amorphous Ge₀.₁₃Sb₀.₁Se₀.₇₇ by ML-r2SCAN+D3 (remark: a learned potential made the glass) => estimated E_g excluding tail states 1.49 eV
amorphous Si₀.₁₂As₀.₁₂Se₀.₅₇S₀.₁₉ by ML-HSE06 (remark: a learned potential made the glass) => estimated E_g excluding tail states 2.53 eV
amorphous Ga₀.₂₂Si₀.₁₂As₀.₂₈Se₀.₀₈S₀.₃ by ML-r2SCAN+D3 (remark: a learned potential made the glass) => estimated E_g excluding tail states 1.85 eV
amorphous As₀.₃₄Te₀.₆₆ by ML-HSE06 (remark: a learned potential made the glass) => estimated E_g excluding tail states 1.27 eV
amorphous silicon tantalum yttrium oxynitride (Ta/(Si+Ta+Y) = 0.3, Y/(Si+Ta+Y) = 0.1, N/(N+O) = 0.21) by ML-r2SCAN (remark: a learned potential made the glass) => estimated bandgap with tail states 2.84 eV
amorphous As₀.₄₅Sb₀.₁Te₀.₁₃Se₀.₃₂ by ML-HSE06 (remark: a learned potential made the glass) => estimated E_g excluding tail states 1.74 eV
amorphous As75Al25 oxynitride with 13% N by ML-HSE06 (remark: a learned potential made the glass) => estimated bandgap with tail states 3.88 eV
amorphous Ge₀.₂₃As₀.₁₅Te₀.₆₂ by ML-r2SCAN+D3 (remark: a learned potential made the glass) => estimated E_g excluding tail states 0.97 eV
amorphous Si₀.₅Te₀.₁₇Se₀.₃₃ by ML-HSE06 (remark: a learned potential made the glass) => estimated E_g excluding tail states 2.14 eV
amorphous Si₀.₁₂As₀.₂₃Sb₀.₁₂Te₀.₄Se₀.₁₃ by ML-r2SCAN+D3 (remark: a learned potential made the glass) => estimated E_g excluding tail states 1.26 eV
amorphous Ga41Sb18Si4Se37 by ML-r2SCAN+D3 (remark: a learned potential made the glass) => estimated E_g excluding tail states 1.55 eV
amorphous Si₀.₂₂Sb₀.₀₆Te₀.₁₄Se₀.₃₉S₀.₁₉ by ML-HSE06 (remark: a learned potential made the glass) => estimated E_g excluding tail states 2.39 eV